Learned estimates of DFT results for possibly hypothetical materials.

We ran ML-hybrid DFT (HSE06) on monoclinic Cs$_2$Cu$_2$MnCl$_6$ (C2/m, #12) and found that its predicted bandgap is 3.42 eV. When SrMnTaO5 (C2/c) is calculated with ML-hybrid DFT (HSE06), the predicted bandgap is 3.07 eV. When a S interstitial in monoclinic CsRbGa$_2$S$_4$ (C2/c, #15) is calculated with ML-r2SCAN with HSE06 band edges (remark: further charges may be stable), the acceptor ionization energy (0/−1) is 2.49 eV. We ran ML-r2SCAN+rVV10 with HSE06 band edges on the Cu(100) [Fm$\bar{3}$m]/InSb(110) [F$\bar{4}$3m] interface (remark: this method failed a lab check) and found that its Schottky barrier height for electrons is -0.22 eV. We ran ML-DFT (r2SCAN) on Mg3Ru2Zn (Cmmm) and found that its unscreened plasma frequency is 4.00 eV. When cubic Rb$_2$Ho$_3$Cr$_4$Te$_{17}$ (I23, #197) is calculated with ML-r2SCAN+U+rVV10, the shear modulus is 12.4 GPa. When the TaSi$_2$(0001) [P6$_4$22]/AlP(110) [F$\bar{4}$3m] interface is calculated with ML-r2SCAN+rVV10 with HSE06 band edges (remark: this method failed a lab check), the Schottky barrier height for electrons is 0.75 eV. When a two-layer Mg(OH)$_2$ slab is calculated with ML-r2SCAN+rVV10 (remark: this method failed a lab check), the work of separation W$_{sep}$ is 0.553 J/m².